{"formula": "gold gallium oxide (AuGa3O6)", "sg": "#14", "xc": "ML-DFT (r2SCAN)", "valence-band hole effective mass [m_0]": 3.3}